Surrogate-model predictions for possibly hypothetical materials (not calculations).

Q: What does ML-r2SCAN give for Ag3 Mn1 Sn2 (space group Cmcm, orthorhombic)?
A: The width of the hyperbolic frequency range is 0.000 eV.

Q: What does ML-r2SCAN+rVV10 give for La3 S2 Se1 (space group P-3m1, trigonal)?
A: The width of the hyperbolic frequency range is 0.000 eV.

Q: What does ML-r2SCAN give for Al2 Co1 Rh4 Ti1 (space group P4/mmm, tetragonal)?
A: The width of the hyperbolic frequency range is 0.000 eV.

Task: estimate the ML-r2SCAN result for Au4 Cu2 Sr1 (space group I4/mmm, tetragonal).
Answer: width of the hyperbolic frequency range 0.000 eV

Q: What does ML-r2SCAN give for Al8 Fe8 Ir5 Ti4 (space group R-3, rhombohedral)?
A: The width of the hyperbolic frequency range is 0.000 eV.

Q: What does ML-r2SCAN give for Cu1 In5 Y1 (space group P4/mmm, tetragonal)?
A: The width of the hyperbolic frequency range is 0.000 eV.

Task: estimate the ML-r2SCAN result for La14Ag9Sn6Ir3Pd (space group P1).
Answer: width of the hyperbolic frequency range 0.000 eV

Q: What does ML-r2SCAN give for NiPtGe (space group P4/nmm)?
A: The width of the hyperbolic frequency range is 0.000 eV.

Q: What does ML-r2SCAN+rVV10 give for Cu1 Sn3 Te4 (space group R3m, rhombohedral)?
A: The width of the hyperbolic frequency range is 0.000 eV.

Q: What does ML-r2SCAN give for Te3Ni2Ga2 (space group C2/m)?
A: The width of the hyperbolic frequency range is 0.000 eV.

Task: estimate the ML-r2SCAN result for Co2 Ta1 Zr1 (space group Cmcm, orthorhombic).
Answer: width of the hyperbolic frequency range 0.000 eV

Task: estimate the ML-r2SCAN result for Ba2 Ir7 (space group R-3m, rhombohedral).
Answer: width of the hyperbolic frequency range 0.000 eV

Task: estimate the ML-r2SCAN result for Sc2RuPdAu4 (space group Amm2).
Answer: width of the hyperbolic frequency range 0.000 eV

Q: What does ML-r2SCAN give for In3 Ru2 (space group Immm, orthorhombic)?
A: The width of the hyperbolic frequency range is 0.001 eV.

Task: estimate the ML-r2SCAN result for As2 Sn1 Ti1 (space group P-6m2, hexagonal).
Answer: width of the hyperbolic frequency range 0.000 eV

Task: estimate the ML-r2SCAN result for Ba3 Pt4 Sn4 (space group Immm, orthorhombic).
Answer: width of the hyperbolic frequency range 0.000 eV

Task: estimate the ML-r2SCAN result for Ba2 Ga1 Pt1 Sn1 (space group C2/m, monoclinic).
Answer: width of the hyperbolic frequency range 0.013 eV

Task: estimate the ML-r2SCAN result for Ag40 Au15 Hg1 (space group P1, triclinic).
Answer: width of the hyperbolic frequency range 0.000 eV

Q: What does ML-r2SCAN give for Cu1 Ni2 Ta2 (space group P4/mbm, tetragonal)?
A: The width of the hyperbolic frequency range is 0.000 eV.

Q: What does ML-r2SCAN give for Ca3 Rh1 Zr2 (space group P4/mmm, tetragonal)?
A: The width of the hyperbolic frequency range is 0.000 eV.

Q: What does ML-r2SCAN give for Rh2 Ti2 Zr1 (space group P4/mbm, tetragonal)?
A: The width of the hyperbolic frequency range is 0.000 eV.

Task: estimate the ML-r2SCAN result for La1 Pd1 Si2 Ti1 (space group I-4m2, tetragonal).
Answer: width of the hyperbolic frequency range 0.000 eV

Task: estimate the ML-r2SCAN result for Nb3Ba8 (space group C2/m).
Answer: width of the hyperbolic frequency range 0.000 eV

Task: estimate the ML-r2SCAN result for Ag3 Au11 Ni14 Pd28 Y7 (space group R3m, rhombohedral).
Answer: width of the hyperbolic frequency range 0.000 eV